Estimates for ideal, clean interfaces

Calculations on Ti2InN(10-10) [P6_3/mmc] on Mo2GaC(10-12) [P6_3/mmc] with surrogate r²SCAN+rVV10 yield an ideal work of separation (W_sep) of 3.3 J m-2.
With surrogate r²SCAN+rVV10, we obtain for Pnma Cs2S(001) on R-3m KHoS2(10-14) an ideal work of separation (W_sep) of 0.43 J m-2.